Machine-learning estimates for known or invented materials (not simulated directly)

ML-r²SCAN run on Ti3Au on CdSe(0001) finished: interface energy = -0.2 J/m²
ML-r²SCAN run on CdZnTe2 (001)/WN interface finished: interface energy = -0.6 J/m²
ML-r²SCAN run on Si (001)/PtCoO2 interface, with Zn segregation finished: interface energy = -4.1 J/m²
ML-r²SCAN run on AlGaN2 (10-10)/YAu interface finished: interface energy = -0.3 J/m²
ML-r²SCAN run on 3C-SiC (001)/Ti3Cu4 interface finished: interface energy = 1.1 J/m²
ML-r²SCAN run on Ga2AsSb (001)/Mo2C interface finished: interface energy = 1.6 J/m²
ML-r²SCAN run on InGaP2 (110)/Eu interface finished: interface energy = -2.7 J/m²
ML-r²SCAN run on Y3Si5 on ZnO(10-10) finished: interface energy = -3.0 J/m²
ML-r²SCAN run on InP (001)/NiGa interface finished: interface energy = 0.8 J/m²
ML-r²SCAN run on AlGaN2 (000-1)/Zr2Ag interface finished: interface energy = -0.7 J/m²
ML-r²SCAN run on ZnO (000-1)/Yb interface finished: interface energy = -7.0 J/m²
ML-r²SCAN run on Mg2Y on AlGaSb2(110) finished: interface energy = -0.6 J/m²
ML-r²SCAN run on diamond (110)/NiSi interface finished: interface energy = 4.0 J/m²
ML-r²SCAN run on Ga2AsSb (110)/PtIn2 interface finished: interface energy = 0.7 J/m²
ML-r²SCAN run on GaSb (001)/NiAs interface finished: interface energy = 0.7 J/m²
ML-r²SCAN run on HfGa2 on β-Ga2O3(010) finished: interface energy = 0.2 J/m²
ML-r²SCAN run on AlAs (001)/Pt3Si interface finished: interface energy = 0.1 J/m²
ML-r²SCAN run on AlN (0001)/VN interface finished: interface energy = 1.4 J/m²
ML-r²SCAN run on diamond (110)/AuCu interface finished: interface energy = 4.6 J/m²
ML-r²SCAN run on InGaP2 (110)/Cu2As interface finished: interface energy = 0.4 J/m²
ML-r²SCAN run on VNi3 on Si(001), with segregated Mo finished: interface energy = 0.2 J/m²
ML-r²SCAN run on ScZn12 on InGaP2(001) finished: interface energy = 0.4 J/m²
ML-r²SCAN run on GaN (10-10)/MgPd interface finished: interface energy = 1.3 J/m²
ML-r²SCAN run on InAs (001)/Ta interface finished: interface energy = 0.1 J/m²